Machine-learning estimates, not calculations

{"compound": "HfO2", "space_group": "Pca21", "system": "N on O's site next to interstitial Co", "method": "ML-estimated HSE06", "remark": "shallow levels aren't counted", "(0/−1) acceptor level above the valence band [eV]": 4.69}